formula & symmetry & functional & reflectance at 550 nm [%] \\
\hline
Hf$_2$MgPd$_2$Zn$_2$ & C2/m & ML-r2SCAN & 53.0 \\
Pd$_2$TiGe & I4/mmm & ML-r2SCAN & 55.5 \\